# Properties predicted by machine learning for possibly hypothetical materials (not simulated directly)

crystal  method  ΔG_seg at grain boundaries [eV]
Tl impurity in W at T = 650 K  ML-r2SCAN  -1.88
O in Cu at 700 K  ML-r2SCAN  -0.82
Al impurity in W at T = 800 K  ML-r2SCAN  -0.54
Zr impurity in Au at T = 550 K  ML-r2SCAN  -0.21
Mg-doped hcp-Co at 700 K  ML-r2SCAN  -0.46
Ir in Au at 550 K  ML-r2SCAN  -0.06
H-doped hcp-Co at 600 K  ML-r2SCAN  -0.17
Cl impurity in Mo at T = 650 K  ML-r2SCAN  -2.24